However they are worded, all statements below give machine-learned estimates of the named method's results, not calculations or measurements. Some random noise has been added.

The surrogate DFT-r2SCAN data give the separation energy per unit area (after relaxation, impurity kept on the side that minimizes the energy) for Sb(0001) on delafossite-structured PdCoO₂(01-12) with 6.6 atoms of Ti per square nanometre trapped beneath the film (remark: not checked against measurements) as 0.1 J m-2.
Based on surrogate DFT-r2SCAN, the relaxed work of adhesion for CoAl(110) in contact with rock salt-structured MgO(001) across an interface containing N at 0.40 monolayer coverage (remark: not checked against measurements) is estimated at 1.0 J m-2.
The complex binding energy for neutral pair from neutral constituents (positive = bound) that surrogate DFT-HSE06 assigns to a S–W defect pair (S_Si–W_Si) in zincblende Si0.5Ge0.5 (chemically ordered alloy) is about 1.75 eV.
Checked the surrogate DFT-HSE06 E_bind (positive means attraction) for neutral defects for the arsenic-titanium pair (As_Sn–Ti_i) in tetragonal tin monoxide and got about 0.3 eV.
Our surrogate r2SCAN+rVV10 estimate of the relaxed film-substrate work of separation for CuZn(110) on ζ-Fe2N-structured Mo₂C(111) with 3.4 F atoms per square nanometre between them (remark: this method has passed no lab check, and failed one on pairs that react) is about 1.7 J m-2.
Surrogate DFT-HSE06 | the complex formed by the H interstitial and an As-for-Sr substitution in tetragonal SrTiO<sub>3</sub> (I4/mcm) | association energy (energy cost of separating the pair) for neutral defects | 1.1 eV
Property: incremental interstitial binding energy; system: one C atom in an interstitial position attached to a vacancy decorated with four Ga on adjacent substitutional sites in silicon-I (remark: all defects neutral); surrogate DFT-HSE06 value: 4.31 eV.
